Machine-learning estimates, not calculations

| compound | method | remark | result |
|---|---|---|---|
| La<sub>2</sub>O<sub>2</sub>S (01-11) grown on AlInN<sub>2</sub> (100) [wurtzite (11-20)] | surrogate r2SCAN+rVV10 | - | work of interfacial separation 1.5 J m-2 |
| bcc W (111) grown on NiSb<sub>2</sub> (110) | surrogate r2SCAN+rVV10 | - | work of interfacial separation 3.7 J m-2 |
| RbNdSe<sub>2</sub> (10-14) grown on Ag<sub>2</sub>BaGeS<sub>4</sub> (100) | surrogate r2SCAN+rVV10 | - | work of interfacial separation 0.4 J m-2 |
| LiAlGe (110) grown on ZnCl<sub>2</sub> (010) | surrogate r2SCAN+rVV10 | - | work of interfacial separation 1 J m-2 |
| LaPd<sub>3</sub> (110) grown on WC (10-10) | surrogate r2SCAN+rVV10 | - | work of interfacial separation 3.4 J m-2 |
| Fd-3m MgAl2O4(100) on P63/mmc LaSeF(10-10) | surrogate r2SCAN+rVV10 | - | work of interfacial separation 1.4 J m-2 |
| LaPt<sub>2</sub> (110) grown on AuZn (110) | surrogate r2SCAN+rVV10 | - | work of interfacial separation 2.6 J m-2 |
| TaRu (101) grown on RuAl<sub>2</sub> (111) | surrogate r2SCAN+rVV10 | this method failed a lab check: work of separation | work of interfacial separation 3.4 J m-2 |
| ScSb (100) grown on NbB<sub>2</sub> (10-11) | surrogate r2SCAN+rVV10 | - | work of interfacial separation 2 J m-2 |
| Tm (10-10) grown on MgB<sub>9</sub>N (10-11) | surrogate r2SCAN+rVV10 | this method failed a lab check: work of separation | work of interfacial separation 3.9 J m-2 |
| Ir (111)/diamond-structured C (001) interface | surrogate r2SCAN+rVV10 | this method failed its lab check | work of separation (WoS) 3.7 J m-2 |
| LiPd (0001) grown on In<sub>6</sub>WO<sub>12</sub> (0001) | surrogate r2SCAN+rVV10 | this method failed a lab check: work of separation | work of interfacial separation 2.7 J m-2 |